Machine-learning estimates, not calculations

With ML-r2SCAN+rVV10, we obtain for F-43m HfPdSn(110) on F-43m TmNiSb(110) a work of separation of 3.58 J/m².

With ML-r2SCAN+rVV10, we obtain for a Hf5Ge3(0001)/InP(111)A junction (remark: this method failed a lab check: work of separation) a work of separation of 2.61 J/m².

Calculations on Pm-3m LaCd(110) on P42/mnm RuO2(101) with ML-r2SCAN+rVV10 yield a work of separation of 3.19 J/m².

Calculations on a KGa3(112)/RbN3(001) junction with ML-r2SCAN+rVV10 yield a work of separation of 0.44 J/m².

Calculations on a V3Sb(111)/Fe3O4(111) junction with ML-r2SCAN+rVV10 yield a work of separation of 3.34 J/m².

Calculations on R-3m Bi(01-12) on P63/mmc Ta4AlC3(0001) with ML-r2SCAN+rVV10 yield a work of separation of 2.79 J/m².

With ML-r2SCAN+rVV10, we obtain for a RhSi(100)/ScPdSb(110) junction (remark: this method failed a lab check: work of separation) a work of separation of 2.23 J/m².

With ML-r2SCAN+rVV10, we obtain for a NiAl(111)/BaCO3(100) junction (remark: this method failed a lab check: work of separation) a work of separation of 0.84 J/m².

With ML-r2SCAN+rVV10, we obtain for Be(0001) on SrO(110) (rock salt structure) (remark: this method failed a lab check: a work of adhesion's change between two substrates) a work of separation of 1.65 J/m².

With ML-r2SCAN+rVV10, we obtain for a Rh(111)/CuRhO2(11-20) junction (remark: this method failed a lab check: work of separation) a work of separation of 2.79 J/m².

Calculations on a trigonal Pr2O3(01-11)/CaZnF4(112) junction with ML-r2SCAN+rVV10 yield a work of separation of 1.44 J/m².

Calculations on a Sb2S3(101)/Ga2Te5(101) junction with ML-r2SCAN+rVV10 yield a work of separation of 0.28 J/m².

With ML-r2SCAN+rVV10, we obtain for a TiN(100)/TaB(001) junction a work of separation of 3.22 J/m².

With ML-r2SCAN+rVV10, we obtain for a TiN(100)/TbMg(100) junction a work of separation of 2.05 J/m².

With ML-r2SCAN+rVV10, we obtain for Fd-3m TiW(100) [bcc (100)] on Cmcm ZrSi2(010) a work of separation of 4.43 J/m².

With ML-r2SCAN+rVV10, we obtain for a TiB2(0001)/GaAs(111)B junction (remark: this method failed a lab check: work of separation) a work of separation of 3.82 J/m².

With ML-r2SCAN+rVV10, we obtain for a Ba2ZnBi2(011)/Ba2ZrO4(110) junction a work of separation of 0.72 J/m².

Calculations on P63/mmc Zn(0001) on R-3c Al2O3(0001) with ML-r2SCAN+rVV10 (remark: this method failed a lab check: work of separation) yield a work of separation of 0.85 J/m².

With ML-r2SCAN+rVV10, we obtain for an YAg(110)/ZrGe(001) junction a work of separation of 2.17 J/m².

With ML-r2SCAN+rVV10, we obtain for a Hf(0001)/V5Si3(110) junction a work of separation of 4.31 J/m².

Calculations on a Ti3Al(0001)/Ta5Si3(101) junction with ML-r2SCAN+rVV10 yield a work of separation of 4.36 J/m².

Calculations on a FePt(101)/Cu2GeTe3(121) junction with ML-r2SCAN+rVV10 yield a work of separation of 1.95 J/m².

With ML-r2SCAN+rVV10, we obtain for P63/mmc Hf(10-10) on Cmcm Hf3AlN(001) a work of separation of 3.75 J/m².

With ML-r2SCAN+rVV10, we obtain for a HoTe(100)/Re(10-11) junction a work of separation of 2.47 J/m².

Calculations on an YGe3(010)/Pb(100) junction with ML-r2SCAN+rVV10 yield a work of separation of 1.49 J/m².

Calculations on a NiSi(001)/TaB(111) junction with ML-r2SCAN+rVV10 yield a work of separation of 3.8 J/m².

With ML-r2SCAN+rVV10, we obtain for a Ru4Si3(001)/Bi(01-12) junction a work of separation of 2.04 J/m².

Calculations on a Dy2O2Te(102)/SnO(001) junction with ML-r2SCAN+rVV10 yield a work of separation of 0.39 J/m².

With ML-r2SCAN+rVV10, we obtain for an YGe(010)/NaHF2(01-12) junction (remark: this method failed a lab check: work of separation) a work of separation of 0.62 J/m².

Calculations on a MgPd(100)/ZrAl3(001) junction with ML-r2SCAN+rVV10 yield a work of separation of 3.84 J/m².

With ML-r2SCAN+rVV10, we obtain for a Pd(111)/bismite-structured Bi2O3(−101) stack (remark: this method failed a lab check: a work of adhesion's change between two substrates) a work of separation of 1.2 J/m².

With ML-r2SCAN+rVV10, we obtain for an IrO2(100)/CoGa(111) junction a work of separation of 3.16 J/m².